Estimates, from a fitted model

compound | ML-estimated elastic constant C12 [gigapascals]
C₆N 63
Rb₀.₉Mn₀.₁Au 18
ScCoCu₂ (#225) 100
Ar₀.₅Na₀.₅ 7.1
Mn12Au 76
PbS₂ 57
SmY2FO4 100
Al₃Te 39
Sc₂Ti₂O₇ 130
Sc₄.₆Mn₀.₄Sn₃ 46
Pd₀.₉₆Li₀.₀₄ 160
Sc3O 67
Nb₆Si₅Mn₄Ru₅ 150
LiNi₂ 80
Zn₃Al₂(SiO₄)₃ 120
GdBrN 40
Re0.89Y0.11 210
Ge₀.₈₂Si₀.₁₈O₂ 33
Ba₀.₁₉Sr₀.₈₁Pb₃ 29
Pt₃Ge 190
Al₀.₈Co₆.₃₂Mo₀.₀₇₀₄W₀.₈₀₉₆ 170
NaGaS2 30
K₃La₃Ga₂F₁₈ 42
Cu₀.₉₇Au₀.₀₃ 120
ordered K₀.₅Rb₀.₅I (#225) 4.7
Ge₀.₄Ga₀.₄Co₆.₃₂W₀.₈₈ 170
Nd₂C₀.₉₀₇₅Si₂.₁₁₇₅ (#220) 53
Nd₀.₂Yb₀.₈ (#225) 16
Ta2Ni5Ge (I4/mcm) 170
RhTiAl 130
CoAu₂ 130
Ag₀.₉₅Au₀.₀₅ 90